compound & symmetry & case & theory & barrier height for migration [eV] \\
\hline
Ti$_{6}$As$_{5}$O & C2/m & diffusion of interstitial O, path: the easiest & ML-r²SCAN on a learned potential's paths & 1.0 \\
Fr$_{2}$Bi$_{2}$S$_{3}$O$_{9}$F$_{2}$ & Cm & F vacancy diffusion, ion charge: -1, path: the easiest & ML-r²SCAN on a learned potential's paths & 0.5 \\
barium monogermanide & Pnma & Ba vacancy diffusion, path: the easiest & ML-r²SCAN on a learned potential's paths & 0.8 \\
AgGaSe2 & I-42d & Ag migration by the vacancy mechanism, charge: 1, path: the easiest & ML-HSE06 on a learned potential's paths & 0.5 \\
lithium zinc antimonide & P6$_{3}$mc & Zn vacancy diffusion, ion charge: 2, path: the easiest & ML-HSE06 on a learned potential's paths & 0.9 \\
AuGa2Ag4 & Immm & Ag migration by the interstitial mechanism, path: the easiest & ML-r²SCAN on a learned potential's paths & 0.1 \\
Ba$_{5}$As$_{3}$F & I4/mcm & diffusion of interstitial F, ion charge: -1, path: the easiest & ML-r²SCAN+rVV10 on a learned potential's paths & 0.6 \\
W$_{2}$SiO$_{6}$ & R3m & diffusion of interstitial W, ion charge: 2, path: the easiest & ML-r²SCAN on a learned potential's paths & 1.5 \\
ScCaO$_{4}$ & P$\bar{1}$ & Ca vacancy diffusion, ion charge: 2, path: the easiest & ML-r²SCAN on a learned potential's paths & 1.4 \\
SnPbTe$_{2}$ & P4/mmm & Te vacancy diffusion, ion charge: -2, path: the easiest & ML-r²SCAN+rVV10 on a learned potential's paths & 1.1 \\
Zn$_{3}$AlSbP$_{12}$ & P2/c & diffusion of interstitial Al, ion charge: 3, path: the easiest & ML-r²SCAN on a learned potential's paths & 0.9 \\
CrSr$_{2}$SbO$_{6}$ & P2$_{1}$/c & Sr vacancy diffusion, ion charge: 3, path: the easiest & ML-r²SCAN on a learned potential's paths & 3.3 \\
AgZnAsSe3 & Cm & Ag migration by the vacancy mechanism, charge: 1, path: the easiest & ML-HSE06 on a learned potential's paths & 0.5 \\
Nd(HF)(BF4)2F & P21/m & H migration by the interstitial mechanism, charge: 1, path: the easiest & ML-HSE06 on a learned potential's paths & 0.2 \\
Ni$_{15}$Tc$_{3}$TiGe$_{5}$ & Ima2 & Tc vacancy diffusion, path: the easiest & ML-r²SCAN on a learned potential's paths & 2.4 \\
CuCdSe$_{2}$ & R3m & Cu vacancy diffusion, ion charge: 2, path: the easiest & ML-HSE06 on a learned potential's paths & 0.7 \\
TaSi2 & P6422 & Si migration by the interstitial mechanism, path: the easiest & ML-r²SCAN on a learned potential's paths & 0.6 \\
Nb$_{4}$Ta$_{8}$C$_{3}$N$_{9}$ & P4/mmm & N vacancy diffusion, path: the easiest & ML-r²SCAN on a learned potential's paths & 2.3 \\
Zn$_{3}$P$_{2}$O$_{8}$ & Cmce & Zn vacancy diffusion, ion charge: 2, path: the easiest & ML-r²SCAN on a learned potential's paths & 0.7 \\
IrCdAl & P4 & Ir vacancy diffusion, path: the easiest & ML-r²SCAN on a learned potential's paths & 2.7 \\
BeZn$_{3}$S$_{4}$ & I$\bar{4}$2m & diffusion of interstitial Zn, ion charge: 2, path: the easiest & ML-HSE06 on a learned potential's paths & 0.6 \\
niobium digermanide & P6$_{2}$22 & diffusion of interstitial Ge, path: the easiest & ML-r²SCAN on a learned potential's paths & 0.2 \\
Ga$_{2}$Mg$_{2}$O$_{5}$ & P$\bar{3}$m1 & diffusion of interstitial Ga, ion charge: 2, path: the easiest & ML-HSE06 on a learned potential's paths & 0.9 \\
In8BiAs7 & F-43m & In migration by the vacancy mechanism, charge: 3, path: the easiest & ML-r²SCAN on a learned potential's paths & 1.6 \\
SrMg4In6 & P-6m2 & Sr migration by the vacancy mechanism, path: the easiest & ML-r²SCAN on a learned potential's paths & 1.8 \\
TaSi & Pnma & Si vacancy diffusion, path: the easiest & ML-r²SCAN on a learned potential's paths & 0.8 \\
RhPt$_{12}$Pd$_{6}$Co$_{4}$ & C2/m & diffusion of interstitial Pt, path: the easiest & ML-r²SCAN+rVV10 on a learned potential's paths & 0.6 \\
GaLuO$_{3}$ & Pnma & Lu vacancy diffusion, ion charge: 3, path: the easiest & ML-r²SCAN on a learned potential's paths & 3.5 \\
Sc$_{5}$Er$_{3}$S$_{12}$ & Ia$\bar{3}$d & diffusion of interstitial Er, ion charge: 3, path: the easiest & ML-HSE06 on a learned potential's paths & 1.7 \\
Y3V2PO12 & I41/amd & Y migration by the vacancy mechanism, charge: 3, path: the easiest & ML-r²SCAN on a learned potential's paths & 2.4 \\
Bi$_{2}$CaO$_{4}$ & I4$_{1}$/a & Ca vacancy diffusion, ion charge: 2, path: the easiest & ML-r²SCAN on a learned potential's paths & 1.4 \\
ordered Cd$_{0.25}$Zn$_{0.75}$Se & P$\bar{4}$3m & diffusion of interstitial Se, path: the easiest & ML-r²SCAN on a learned potential's paths & 0.3 \\